| Compound | Functional | Remark | Band offset CBM(Tb₁O₁.₂₉N₀.₁₄) − CBM(GaN) [eV] |
|---|---|---|---|
| amorphous Tb1O1.29N0.14 on GaN | ML-r²SCAN with hybrid band edges | a learned potential made the glass; this method failed a lab check; 4f levels left out | 1.18 |